Estimates, from a fitted model

# ML-estimated bandgap [eV]
Ba2LaTaZn2O8 (P4/mmm): 4.0
Mg$_{0.6}$Ni$_{0.4}$O: 3.9
Sn$_2$Cd$_3$Ag$_2$S$_8$ (C2): 1.9
SnNiNa$_2$Se$_4$: 1.1
Bi$_4$Pb$_{6.8}$Hg$_{0.2}$Se$_{13}$: 0.30
TiCu$_3$AgS$_4$: 1.6
Sn$_2$Gd$_2$S$_7$: 1.6
Te$_{0.75}$Se$_{0.25}$: 0.66
Na0.96Li0.04FeSe2O8: 2.4
Zn2Bi3Sb3O14: 3.1
Re$_3$N$_4$Cl: 1.1
Ag$_{4.92}$Ba$_6$Sn$_{2.08}$S$_{16}$: 2.0
NbScZn$_2$O$_6$: 3.9
Ti$_2$Cs$_3$S$_{18}$P$_5$: 2.0
EuBiP2O8: 2.9
GaLiBa$_2$O$_4$ (P2$_1$/m): 5.0
AlPOSe3: 3.0
ZnTe0.5Mo0.5Se4: 1.4
BiSe0.08S0.92Br: 1.8
samarium pyrogermanate (Sm$_2$Ge$_2$O$_7$): 5.0
GaCsS$_4$: 2.9
ORuS: 1.5
Fe$_4$LiNdBa$_3$O$_{13}$: 1.0
CuTa$_3$CsSO$_{12}$: 2.8
Bi$_3$Tl$_2$S$_7$I: 1.2
Ir0.99Ru0.01Se2: 0.9
TeSb$_2$O$_6$: 3.4
Sn$_{0.95}$Zr$_{0.05}$O$_2$: 4.0
Li$_{0.85}$Sc$_{0.15}$Cl: 2.7
K$_2$AgGd$_{0.3}$Sb$_{0.7}$Br$_6$: 2.3
Pd$_2$ZrF$_2$Se$_2$N$_6$: 1.9
Cd2Ge2NSb3: 0.31